Machine-learning estimates, not calculations

When Lu on Si's site next to interstitial K in alpha-quartz SiO2 (space group P3221) is calculated with estimated HSE, the pairing energy (Fermi energy at the conduction band edge, energy released on pairing) is -0.07 eV.
When Na on Hf's site next to a vacancy of Hf in monoclinic HfO2 (space group P21/c) is calculated with ML-HSE, the pairing energy (Fermi level at the host's own trapped hole's level, energy released on pairing) is 0.29 eV.
We ran estimated HSE on a F_O-Li_Ti pair in anatase titanium dioxide and found that its pairing energy (neutral defects, energy released on pairing) is 2.96 eV.
When a Ba_Ge-O_Ge pair in zinc-blende Si₀.₅Ge₀.₅ (atomically ordered alloy) is calculated with ML-HSE, the pairing energy ((Ba_Ge–O_Ge)⁰ from Ba_Ge⁰ + O_Ge⁰, energy released on pairing) is 2.18 eV.